| formula | space group | case | method | result |
|---|---|---|---|---|
| K2LiCoH6 | #164 | - | ML-r²SCAN | formation energy -0.36 eV atom⁻¹ |
| amorphous Ge32As32S36 | - | - | an ML model of a learned potential | density 3.81 g/cc |
| Na3CoO2 | P42/mnm | (001) surface | ML-r²SCAN | IP 2.29 eV |
| YPd4CuSn2 | R-3m | - | ML-r²SCAN | predicted energy gap 0.00 eV |